Surrogate-model predictions

At the ML-HSE06 level, an Al atom occupying a Hf site paired with Cu in place of one Hf atom in ferroelectric orthorhombic HfO2 shows a fixed-charge binding energy (q = -2) of 0.65 eV.